Surrogate-model predictions

formula & method & remark & work of separation [J m⁻²] \\
\hline
cubic HoTe(100) covered by tetragonal Pt2Si(100) & estimated r²SCAN+rVV10 & - & 2.02 \\
Na(110)/Re-terminated ReB2(0001) interface & estimated r²SCAN+rVV10 & this method has passed no lab check, and failed one on pairs that react & 1.47 \\
rhombohedral ZnSnO3(11-20) covered by rhombohedral AgScO2(01-12) & estimated r²SCAN+rVV10 & - & 1.2 \\
hexagonal Zn(10-10) covered by cubic ZrW2(110) & estimated r²SCAN+rVV10 & - & 3.53 \\
R-3m Bi(0001) on I4/mmm WSi2(110) & estimated r²SCAN+rVV10 & - & 1.52 \\
AgMg(110)/Nb-terminated Nb2AlC(0001) interface & estimated r²SCAN+rVV10 & this method has passed no lab check, and failed one on pairs that react & 3.29 \\
tetragonal LuPO4(110) covered by rhombohedral ZnSnF6(11-20) & estimated r²SCAN+rVV10 & - & 1.14 \\
Pt3Sn(111)/Ta3N5(110) interface & estimated r²SCAN+rVV10 & this method failed its lab check & 1.57 \\
P63/mmc Be(0001) on F-43m CdS(100) & estimated r²SCAN+rVV10 & this method failed a lab check: work of separation & 1.6 \\
rhombohedral RbLuS2(0001) covered by cubic V3Ge(111) & estimated r²SCAN+rVV10 & this method failed a lab check: work of separation & 0.34 \\
Im-3m V(111) on R-3m NiBr2(0001) & estimated r²SCAN+rVV10 & this method failed a lab check: work of separation & 0.73 \\
La(111) on BeAl2O4(101) (olivine structure) & estimated r²SCAN+rVV10 & this method failed a lab check: a work of adhesion's change between two substrates & 1.76 \\
cubic BaSe(100) covered by cubic HfRu(110) & estimated r²SCAN+rVV10 & this method failed a lab check: work of separation & 1.35 \\
Ag(001)/LaGaO3(010) interface & estimated r²SCAN+rVV10 & this method failed a lab check: a work of adhesion's change between two substrates & 1.49 \\
tetragonal SrWO4(001) covered by cubic Ge(100) & estimated r²SCAN+rVV10 & - & 0.61 \\
trigonal Ag2BaS2(0001) covered by cubic LaRh2(100) & estimated r²SCAN+rVV10 & this method failed a lab check: work of separation & 2.29 \\